Surrogate-model predictions

Within ML-predicted r²SCAN+rVV10, a film of rhombohedral LiPb(112̄0) on hexagonal tantalum diboride (101̄1) is found to have a work of separation of 1.49 J m⁻².

a film of α-Ti₃AlC₂(0001) on cubic cadmium telluride (111)A was studied in ML-predicted r²SCAN+rVV10 (remark: this method failed a lab check: work of separation), where its work of separation equals 2.38 J m⁻².

the interface between nickel(111) and scheelite-structured YLF(101) was studied in ML-predicted r²SCAN+rVV10 (remark: this method failed a lab check: a work of adhesion's change between two substrates), where its work of separation equals 0.54 J m⁻².

a film of tetragonal molybdenum dioxide (100) on tetragonal Rb₂HgO₂(001) was studied in ML-predicted r²SCAN+rVV10 (remark: this method failed a lab check: work of separation), where its work of separation equals 0.32 J m⁻².

a film of orthorhombic Cu₂SnTe₃(121) on hexagonal tungsten mononitride (0001) was studied in ML-predicted r²SCAN+rVV10, where its work of separation equals 2.42 J m⁻².

a film of orthorhombic strontium pyroniobate (010) on cubic gallium phosphide (110) was studied in ML-predicted r²SCAN+rVV10, where its work of separation equals 0.93 J m⁻².

Within ML-predicted r²SCAN+rVV10, a film of L12 TmIn₃(100) on face-centered cubic aluminum(111) is found to have a work of separation of 1.69 J m⁻².

Within ML-predicted r²SCAN+rVV10, Pm-3m CsPbBr3(110) on Pnnm InS(100) is found to have a work of separation of 0.16 J m⁻².